Machine-learning estimates, not calculations

surrogate r2SCAN+rVV10 gives P4/mmm FeNi(001) on Pm-3m CuAu3(111) a work of separation W_sep of 3.51 J/m2.